Estimates, from a fitted model

Columns: ML-estimated Debye temperature [K]; ML-estimated Young's modulus [GPa]; ML-estimated bulk modulus [GPa]
Pt-Al-Rh compound PtAlRh₂ (Fm3̄m) = 340 240 250
PRh₂V₂ = 390 251 220
Fe0.35Ni0.65 = 450 208 180
Ca3Al2Sn3O12 = 570 211 160
Tm-In-Ga compound TmInGa₂ = 210 78 72
lutetium copper germanide (LuCuGe) = 330 148 100
AgPt₂Se₃.₈₄Te₀.₁₆ = 180 58 75
scandium germanide (Sc₅Ge₃) = 430 164 90
samarium hafnium oxide (Sm₂Hf₂O₇) = 460 235 180
FeN₂ (iron pernitride) = 760 396 230
copper osmium oxide (Cu₂Os₂O₇) = 400 185 180
Sr-Mn-Bi compound Sr₂₁Mn₄Bi₁₈ = 160 48.0 36
Si₀.₈₁Ge₀.₁₉ = 540 148 90
V2Ni0.85Se3.6S0.4 = 290 100 80
Hf-Nb compound Hf₀.₀₈Nb₀.₉₂ = 250 86 170
Pt-Sn-Ce compound Pt₁₆Sn₇Ce₆ = 200 120 130